| Formula | Symmetry | Functional | Result |
|---|---|---|---|
| ThFe₃Hg₂ | P6/mmm | ML-r2SCAN | lowest plasmon 12 eV |
| Ga₃SbO₇ | Cmcm | ML-r2SCAN | hole Frohlich coupling 5 |
| W₅Ir₂B₁₄ | P1̄ | ML-r2SCAN | highest plasma frequency 4.2 eV |
| Y2TeF4 | R-3m | ML-r2SCAN | vibrational free energy (100 K) 38 meV/atom |